According to ML-DFT-r2SCAN, a neutral vacant Pt site in tetragonal Pt2 Ti1 [I4/mmm] (platinum-rich environment) has a formation energy before geometry optimization of 2.19 eV.

At the ML-DFT-r2SCAN level, a neutral vacant Cu site in monoclinic Cu2 Ge4 Sr3 [C2/m] (copper-rich environment) shows a formation energy before geometry optimization of 0.97 eV.

According to ML-DFT-r2SCAN, a neutral vacant Lu site in cubic Lu1 N4 W3 [Pm3̄m] (lutetium-rich environment) has a formation energy before geometry optimization of 3.74 eV.

According to ML-DFT-r2SCAN, a neutral Al vacancy in LaAl7N8 [Cm] (Al-rich) has a formation energy before geometry optimization of 9.9 eV.

According to ML-DFT-r2SCAN, a neutral vacant As site in tetragonal As4 Cd2 Ge1 Si1 [I4̄] (arsenic-rich environment) has a formation energy before geometry optimization of 2.91 eV.

At the ML-DFT-r2SCAN level, a neutral vacant Cu site in tetragonal Ba1 Cu1 O7 Sc5 [P4/nmm] (copper-rich environment) shows a formation energy before geometry optimization of 0.74 eV.

At the ML-DFT-r2SCAN level, a neutral vacant Y site in tetragonal Tb2 Te2 Y1 [I4/mmm] (yttrium-rich environment) shows a formation energy before geometry optimization of 0.99 eV.

At the ML-DFT-r2SCAN level, a neutral vacant O site in tetragonal Cu1 Mg1 O2 [P4/mmm] (oxygen-rich environment) shows a formation energy before geometry optimization of 3.75 eV.

According to ML-DFT-r2SCAN, a neutral vacant Zn site in orthorhombic Ga4 Zn5 [Cmmm] (zinc-rich environment) has a formation energy before geometry optimization of 0.422 eV.

According to ML-r²SCAN+rVV10, a neutral vacant Ge site in orthorhombic Ge1 Te1 [Pnma] (germanium-rich environment) has a formation energy before geometry optimization of 0.81 eV.

According to ML-DFT-r2SCAN, a neutral vacant F site in cubic F3 N1 Zn3 [Pm3̄m] (fluorine-rich environment) has a formation energy before geometry optimization of 5.12 eV.

At the ML-DFT-r2SCAN level, a neutral vacant O site in rhombohedral La1 Ni1 O2 [R3̄m] (oxygen-rich environment) shows a formation energy before geometry optimization of 5.6 eV.

According to ML-DFT-r2SCAN, a neutral vacant Rh site in rhombohedral Al1 O6 Rh1 Sr3 [R3̄c] (rhodium-rich environment) has a formation energy before geometry optimization of 6.0 eV.

According to ML-DFT-r2SCAN, a neutral vacant C site in hexagonal C5 Pd3 Zr3 [P6₃/mmc] (carbon-rich environment) has a formation energy before geometry optimization of 1.05 eV.

At the ML-DFT-r2SCAN level, a neutral vacant Hf site in rhombohedral C5 Hf4 U1 [R3̄m] (hafnium-rich environment) shows a formation energy before geometry optimization of 8.7 eV.

According to ML-DFT-r2SCAN, a neutral As vacancy in MgSiAs2 [I-42d] (As-rich) has a formation energy before geometry optimization of 3.49 eV.

At the ML-DFT-r2SCAN level, a neutral vacant Cu site in hexagonal As2 Cu1 Zr6 [P6̄2m] (copper-rich environment) shows a formation energy before geometry optimization of 1.60 eV.

According to ML-DFT-r2SCAN, a neutral vacant Pd site in orthorhombic Au3 Pd5 [Pbam] (palladium-rich environment) has a formation energy before geometry optimization of 0.88 eV.

According to ML-DFT-r2SCAN, a neutral vacant Cu site in tetragonal Cu6 Er9 Ge4 Si9 Zr5 [P4̄2m] (copper-rich environment) has a formation energy before geometry optimization of 1.22 eV.

At the ML-DFT-r2SCAN level, a neutral vacant Hf site in cubic Hf7 N8 Sc1 [Fm3̄m] (hafnium-rich environment) shows a formation energy before geometry optimization of 2.93 eV.

According to ML-DFT-r2SCAN, a neutral La vacancy in LaF3 [Pnma] (La-rich) has a formation energy before geometry optimization of 20.4 eV.

According to ML-r²SCAN+rVV10, a neutral vacant Te site in orthorhombic Ac1 Ga1 Te1 [Pnma] (tellurium-rich environment) has a formation energy before geometry optimization of 4.31 eV.

According to ML-r²SCAN+rVV10, a neutral K vacancy in RbKTe [Pnma] (K-rich) has a formation energy before geometry optimization of 2.92 eV.

At the ML-DFT-r2SCAN level, a neutral vacant Mg site in orthorhombic Ca1 Mg1 Si1 [Pnma] (magnesium-rich environment) shows a formation energy before geometry optimization of 2.17 eV.